Q: What does ML-r2SCAN+U give for the (121) surface of CaCu2F4 (calcium copper fluoride) [Imma]?
A: The ionization energy is 4.7 eV.

Q: What does ML-r2SCAN+U on a learned potential's paths give for O migration by the interstitial mechanism in Ca3Mn2O7 [Cmcm] (charge: -2, path: the easiest)?
A: The migration barrier is 1.0 eV.

Q: What does ML-r²SCAN give for the Rh-Cu-W compound Rh8Cu2W [C2/m]?
A: The plasma frequency is 3.6 eV.

Task: estimate the ML-HSE result for the (110) surface of NiCu2O4 (nickel copper oxide) [I4_1/a] (from the bulk band edges).
Answer: ionization energy 7.7 eV